Reminder to self: ML-estimated heat of formation of Sr2Zr2CuSiO9 = -3.09 eV/atom.
Reminder to self: ML-estimated heat of formation of MgCa2S3 = -2.22 eV/atom.
Reminder to self: ML-estimated heat of formation of Mo2Ir = -0.19 eV/atom.
Reminder to self: ML-estimated heat of formation of Rb3SiGeBr4Cl7 = -1.47 eV/atom.
Reminder to self: ML-estimated heat of formation of In1.38Pd0.62 = -0.47 eV/atom.